# ML estimates for materials that may not exist

formula; symmetry; method; imaginary relative permittivity (2nk) at 633 nm
Sc3GaAl2; Cm; ML-r²SCAN; 18.0
Pr6Ho2Mg3Ir6; Imm2; ML-r²SCAN; 20.0
Bi₂AgPt₃; Imm2; ML-r²SCAN; 22.8
Au₂Pt₂Pd₂NiFe; I4/m; ML-r²SCAN; 25.1